formula & symmetry & case & theory & remark & result \\
\hline
MgNi3Ge2 & P6mm & - & ML-HSE06 & - & predicted band-gap energy 0.00 eV \\
N impurity in Ti at T = 600 K & - & - & ML-r²SCAN & - & grain boundary segregation free energy -0.06 eV \\
orthorhombic Y$_{3}$TaO$_{7}$(110)/ferroelectric orthorhombic HfO$_{2}$(100) interface & - & - & ML-r2SCAN+rVV10 with HSE06 band edges & - & VBO (Y$_{3}$TaO$_{7}$ − HfO$_{2}$) 0.69 eV \\
rhombohedral AgInO$_{2}$(01-12)/cubic Si(111) junction & - & - & ML-r2SCAN+rVV10 & this method failed a lab check & ideal work of separation (W$_{sep}$) 2.47 J/m2 \\
CaPt on amorphous HfO2 & - & - & ML-r²SCAN & a learned potential made the glass; this method failed a lab check & Φ$_{m}$,eff 3.39 eV \\
orthorhombic ScAlN$_{2}$(110) [wurtzite (10-10)]/orthorhombic OsAs$_{2}$(101) interface & - & - & ML-r2SCAN+rVV10 with HSE06 band edges & - & VBO (ScAlN$_{2}$ − OsAs$_{2}$) -1.78 eV \\
niobium & - & isolated As solute atom & ML-r²SCAN & - & heat of solution with respect to the pure elemental solute -1.24 eV \\
hafnium tin oxide (Hf$_{7}$SnO$_{16}$) & P1 & vacancy-mediated O self-diffusion, ion charge: -2, path: the easiest & ML-HSE06 on a learned potential's paths & - & barrier height for migration 0.75 eV \\
LaGa$_{6}$Zn$_{2}$ intermetallic & P4/mmm & - & ML-r²SCAN & - & modulus of rigidity (G) 19.5 GPa \\
Zr$_{0.7}$Y$_{0.3}$O$_{1.85}$ on a GaN substrate & - & - & ML-r2SCAN with hybrid band edges & a learned potential made the glass; this method failed a lab check & conduction-band offset ΔE$_{c}$ (barrier for electrons) 1.40 eV \\
NaHoTe2 & R-3m & - & ML-r²SCAN & - & high-frequency dielectric constant ε$_{∞}$ (r2SCAN) 6.56 \\
ML WSe$_{2}$ in contact with Ag(110) & - & - & ML-r2SCAN+rVV10 & - & rigid work of separation 0.69 J/m2 \\
plutonium tin chloride (PuSnCl$_{6}$) & R3 & (10-17)-oriented surface & ML-r2SCAN+rVV10 & - & surface energy γ 0.18 J/m2 \\
Ba$_{3}$Y$_{2}$Si$_{6}$C (111) surface & Pmm2 & - & ML-r²SCAN & - & workfunction 2.93 eV \\
SrSc2ZnS5 & I4/mcm & Sc on Sr's site, in the growth that favours it most & ML-r2SCAN with HSE06 band edges & further charges may be stable & midgap formation energy 1.14 eV \\
amorphous SiO$_{2}$/HfO$_{2}$ stack with an oxide layer whose cations are 75% gallium and 25% sodium & - & - & ML-r²SCAN & a learned potential made the glass; this method failed a lab check; the HfO2 is largely crystalline & threshold voltage shift ΔV$_{th}$ -0.476 V \\
HgBeSi$_{2}$N$_{4}$ (100) surface & I-4 & - & ML-r²SCAN & - & E$_{vac}$ − E$_{VBM}$ 5.42 eV \\
iron tantalum telluride (Fe$_{2}$Ta$_{11}$Te$_{8}$) & Pnnm & - & ML-HSE06 & - & predicted band-gap energy 0.00 eV \\
Zr$_{10}$P$_{8}$Sc (01-1) surface & P-1 & - & ML-RPBE & - & DFT-RPBE OH adsorption energy -1.83 eV \\
a-Mg–Si–Ta–O–N (27 at.% Mg, 12 at.% Si, 3.9 at.% Ta, 50.3 at.% O and 6.9 at.% N) & - & - & ML-HSE06 & a learned potential made the glass & predicted gap with tail states 4.44 eV \\
Cr4NiOs3Br12Cl4 & C2/c & - & ML-r2SCAN+U+rVV10 & - & conduction-band effective mass 11.8 m_e \\
AlGaSb (25% Al)–In$_{0.25}$Al$_{0.6875}$Ga$_{0.0625}$As heterointerface, strained to InP (001) & - & - & ML-HSE06+SOC & this method failed a lab check & CBO (In$_{0.25}$Al$_{0.6875}$Ga$_{0.0625}$As − Al$_{0.25}$Ga$_{0.75}$Sb) -0.18 eV \\
Ca$_{0.9}$Zr$_{0.1}$O$_{1.1}$ on a SiGe substrate & - & - & ML-r2SCAN with hybrid band edges & a learned potential made the glass; this method failed a lab check & conduction-band offset ΔE$_{c}$ (barrier for electrons) 1.58 eV \\
LiZn$_{4}$Ga intermetallic & F-43m & - & ML-r²SCAN & - & predicted band-gap energy 0.00 eV \\